Crystal	Symmetry	Case	Method	Remark	Result
Tl2YSb4O12Cl	R-3	-	ML-r2SCAN+rVV10	-	hole mass 1.44 mₑ
SrSeO4	P-1	-	ML-r2SCAN+rVV10	-	formation energy -1.86 eV atom⁻¹
RhTe2–1L-PtSe2 interface	-	-	ML-r2SCAN+rVV10 with HSE06 band edges	this method failed a lab check	n-type Schottky barrier height 0.83 eV
manganese molybdenum niobium oxide MnMo2NbO8	Cmmm	-	ML-HSE06	-	estimated band gap 0.69 eV
Dy-Al-Ga-Ru compound Dy4AlGa5Ru	P-1	-	ML-r2SCAN	-	plasma frequency ω_p 2.49 eV
KLiBiCl5	C2/c	-	ML-r2SCAN+rVV10	-	hole mass 2.17 mₑ
sodium tungsten silicide NaWSi2	P4/nmm	-	ML-r2SCAN	-	plasma frequency ω_p 3.66 eV
technetium palladium telluride TcPdTe	P63/mmc	-	ML-r2SCAN+rVV10	-	shear modulus G 30.1 GPa
Cd3Ti gate electrode on a-SiO2	-	-	ML-r2SCAN	a learned potential made the glass	W_sep (unrelaxed) 0.29 J/m^2
NaSmS2	R-3m	N on S's site	ML-HSE06	further charges may be stable; 4f levels left out	(0/1−) charge transition level above the VBM 0.81 eV
cobalt niobium fluoride CoNbF6	P21/c	-	ML-r2SCAN+U and HSE06	-	low-frequency dielectric constant 5.77
(010) gamma-TaON surface	-	-	ML-r2SCAN	-	valence band maximum below the vacuum level 6.35 eV
Ti-Cr-Fe compound Ti2CrFe	Fm-3m	-	ML-r2SCAN	-	shear modulus G 59 GPa
interface of AlGaAs (Al content 43.75%) with GaAsP (P content 12.5%), coherently strained to (110)-oriented Al0.6875Ga0.3125As	-	-	ML-HSE06 with spin–orbit coupling	this method failed a lab check	valence-band offset (Al0.4375Ga0.5625As minus GaAs0.875P0.125) -0.22 eV
film of P-43m Cu3VSe4 (100) on R3m MoS2 (0001)	-	-	ML-r2SCAN+rVV10	this method failed a lab check	work of separation per unit area 0.52 J/m^2
terbium lutetium mercury bromide TbLu3Hg3Br12	C2/m	-	ML-r2SCAN+rVV10	-	average electron effective mass 1.27 mₑ
interface between Ni3Si and ZnO (0001)	-	-	ML-r2SCAN	-	interface energy per unit area 1.55 J/m^2
ScCu4Au	F-43m	(100) surface	an ML model of the study of adsorption in HSE06+D4 (starting from r2SCAN's structures)	-	hydrogen adsorption energy E_ads at the HSE06-D4 level -0.69 eV
strontium yttrium copper telluride SrYCuTe3	Cmcm	cobalt at the copper position	ML-HSE06	further charges may be stable	(1+/0) charge transition level above the VBM 0.46 eV
a-W0.61H0.22Fe0.17 (ρ = 2.289 g/cm³)	-	-	ML-r2SCAN+rVV10	a learned potential made the glass	elastic modulus 229 GPa
interface between Zr3Ir and ZnO (000-1)	-	-	ML-r2SCAN	-	interface energy per unit area -5.30 J/m^2
crystalline TiVN2 gate electrode on a-Al2O3, interfacial oxygen 4.5 nm⁻²	-	-	ML-r2SCAN	a learned potential made the glass; this method failed a lab check	gate electrode EWF 5.63 eV
AlSi3C3N	R3m	Va(C) migration, ion charge: 2, path: the easiest	ML-r2SCAN on a learned potential's paths	-	migration energy ΔE_m 3.63 eV
ruthenium diboride-type OsB2 (110) with a V (110) overlayer	-	-	ML-r2SCAN+rVV10	this method failed a lab check	interface separation energy 5.50 J/m^2
PbAu2Cl8	I422	-	ML-r2SCAN+rVV10	-	hole mass 2.72 mₑ
Sm-Cu-In compound Sm2CuIn3	P3m1	-	ML-r2SCAN	4f levels left out	estimated band gap 0.00 eV
CoSi2 (111)–1L-PdS2 interface	-	-	ML-r2SCAN+rVV10 with HSE06 band edges	this method failed a lab check	n-type Schottky barrier height 0.76 eV
hexagonal LiAl2(OH)6Br	-	-	ML-r2SCAN+rVV10	-	average electron effective mass 0.47 mₑ
Rh-Ga compound RhGa2	Pmm2	neutral vacant rhodium site, Rh-rich growth conditions	ML-r2SCAN	-	E_form 1.99 eV
Sm2AlV2AgO11	P-1	-	ML-r2SCAN	-	bulk elastic modulus 118 GPa
La4Ir3PdAu4N4	Cmmm	(131) surface	ML-r2SCAN+rVV10	-	vacuum work function 3.63 eV
potassium mercury bromide K3HgBr5	I4/mcm	(111) surface	ML-r2SCAN	-	valence band maximum below the vacuum level 6.11 eV